Machine-learning estimates, not calculations

With surrogate r2SCAN+rVV10, we obtain for PrMg2(110) (Fd-3m)/MgCl2(0001) (P-3m1) (remark: this method failed a lab check: work of separation) a work of separation (WoS) of 0.32 J m-2.